Surrogate-model predictions for possibly hypothetical materials (not first-principles results)

Crystal  Symmetry  System  Theory  Result
LiMnPO4  Cmcm  (130) face  ML-r2SCAN meta-GGA  surface formation energy 0.7 J m⁻²
Hf5Ir2Cu  I4/mcm  -  ML-r2SCAN meta-GGA  estimated band-gap energy 0.0 eV